ML-r2SCAN+rVV10 shifted to the HSE06 gap gives Rb2Cs2HfTe4 (space group C222) an E_onset (direct absorption, α = 10/μm) of 3.29 eV.

ML-r2SCAN shifted to the HSE06 gap with spin–orbit coupling gives Li4O5U (space group I4/m) an E_onset (direct absorption, α = 10/μm) of 4.80 eV.

ML-r2SCAN shifted to the HSE06 gap predicts that GaKP2S7 (space group C2) has an E_onset (direct absorption, α = 10/μm) of 3.91 eV.

ML-r2SCAN shifted to the HSE06 gap gives BaPb7S16SeZn7 (space group P-1) an E_onset (direct absorption, α = 10/μm) of 3.07 eV.